ML estimates for real and hypothetical materials (not simulated directly).

Task: estimate the ML-r2SCAN+rVV10 result for the PdTe2/1L-WSi2N4 contact.
Answer: unrelaxed work of separation 0.27 J/m²

Task: estimate the ML-r2SCAN+rVV10 result for the TaN (110)/1L-ZrS3 contact.
Answer: unrelaxed work of separation 4.91 J/m²